Machine-learning estimates, not calculations

crystal & theory & remark & result \\
\hline
BaSnF6 (01-12) covered by TbN (100) & estimated r2SCAN+rVV10 & - & ideal work of separation (W_sep) 0.99 J/m^2 \\
Pm-3m HoTl(110) on Cmcm Ta3N5(001) & estimated r2SCAN+rVV10 & this method failed a lab check: work of separation & ideal work of separation (W_sep) 2.76 J/m^2 \\
HoS (100) covered by CuAu3 (110) & estimated r2SCAN+rVV10 & - & ideal work of separation (W_sep) 2.06 J/m^2 \\
Ni2Si (001) covered by BaAg2 (112) & estimated r2SCAN+rVV10 & - & ideal work of separation (W_sep) 2.24 J/m^2 \\
Ga (010)/B-terminated TiB2 (0001) & estimated r2SCAN+rVV10 & this method has passed no lab check, and failed one on pairs that react & separation work 3.02 J/m^2 \\
SrBi2O4 (100) covered by HoHg (111) & estimated r2SCAN+rVV10 & this method failed a lab check: work of separation & ideal work of separation (W_sep) 1.61 J/m^2 \\
Fe2B (001) covered by AlB2-type YSi2 (10-11) & estimated r2SCAN+rVV10 & - & ideal work of separation (W_sep) 3.35 J/m^2 \\
Cu2ZnGeS4 (110) covered by Ga2AsP (100) [zincblende (110)] & estimated r2SCAN+rVV10 & - & ideal work of separation (W_sep) 0.95 J/m^2 \\
Cu2SnS3 (010) covered by rhombohedral LaAlO3 (10-14) & estimated r2SCAN+rVV10 & - & ideal work of separation (W_sep) 1.18 J/m^2 \\
Fm-3m SrSe(100) on I4/mmm BaO2(001) & estimated r2SCAN+rVV10 & - & ideal work of separation (W_sep) 0.43 J/m^2 \\
Im-3m Li(100) on Fm-3m Ca(111) & estimated r2SCAN+rVV10 & - & ideal work of separation (W_sep) 0.93 J/m^2 \\
La2GeI2 (0001) covered by Na (110) & estimated r2SCAN+rVV10 & this method failed a lab check: work of separation & ideal work of separation (W_sep) 0.39 J/m^2 \\
BaAg5 (0001) covered by HfIr3 (111) & estimated r2SCAN+rVV10 & - & ideal work of separation (W_sep) 2.93 J/m^2 \\
BaAg2 (011) covered by Ti3InN (100) & estimated r2SCAN+rVV10 & - & ideal work of separation (W_sep) 1.34 J/m^2 \\
Ag3PS4 (100) covered by tetragonal ZrO2 (101) & estimated r2SCAN+rVV10 & - & ideal work of separation (W_sep) 0.65 J/m^2 \\
Fd-3m LaMg2(111) on R-3 CaSnO3(01-12) & estimated r2SCAN+rVV10 & this method failed a lab check: work of separation & ideal work of separation (W_sep) 2.51 J/m^2 \\
Fm-3m SrO(100) on F-43m ScAuSn(110) & estimated r2SCAN+rVV10 & - & ideal work of separation (W_sep) 1.05 J/m^2 \\
Si2N2O (110) covered by Ni (111) & estimated r2SCAN+rVV10 & this method failed a lab check: work of separation & ideal work of separation (W_sep) 2.02 J/m^2 \\
Mg (0001) covered by fcc Co (100) & estimated r2SCAN+rVV10 & - & ideal work of separation (W_sep) 2.73 J/m^2 \\
RuAl (100) covered by Zr2Si (101) & estimated r2SCAN+rVV10 & - & ideal work of separation (W_sep) 5.1 J/m^2 \\
WSe2 (0001) covered by Nd2O3 (01-11) & estimated r2SCAN+rVV10 & - & ideal work of separation (W_sep) 0.36 J/m^2 \\
PdCu3 (110) covered by HfMo2 (110) & estimated r2SCAN+rVV10 & - & ideal work of separation (W_sep) 4.6 J/m^2 \\
C2/m CuAl(001) on Fm-3m LaSe(100) & estimated r2SCAN+rVV10 & - & ideal work of separation (W_sep) 1.64 J/m^2 \\
LaMg2 (111) covered by V3B2 (110) & estimated r2SCAN+rVV10 & - & ideal work of separation (W_sep) 3.17 J/m^2 \\
FeP2 (101) covered by MoN (10-10) & estimated r2SCAN+rVV10 & this method failed a lab check: work of separation & ideal work of separation (W_sep) 3.17 J/m^2 \\
AgSbF6 (100) covered by PdGa (100) & estimated r2SCAN+rVV10 & this method failed a lab check: work of separation & ideal work of separation (W_sep) 1.09 J/m^2 \\
C2/m Hf2Te(001) on R-3m RbLuSe2(10-14) & estimated r2SCAN+rVV10 & this method failed a lab check: work of separation & ideal work of separation (W_sep) 0.52 J/m^2 \\
MgF2 (101) covered by rhombohedral LaAlO3 (0001) & estimated r2SCAN+rVV10 & - & ideal work of separation (W_sep) 1.28 J/m^2 \\
ZrS3 (001) covered by ScPt (110) & estimated r2SCAN+rVV10 & this method failed a lab check: work of separation & ideal work of separation (W_sep) 1.52 J/m^2 \\
Ta2B (101) covered by TiB (210) & estimated r2SCAN+rVV10 & - & ideal work of separation (W_sep) 4.57 J/m^2 \\
Cr (110)/Mo5Si3 (101) & estimated r2SCAN+rVV10 & this method has passed no lab check, and failed one on pairs that react & separation work 4.08 J/m^2 \\
GeAsSe (001) covered by Al (110) & estimated r2SCAN+rVV10 & this method failed a lab check: work of separation & ideal work of separation (W_sep) 0.51 J/m^2 \\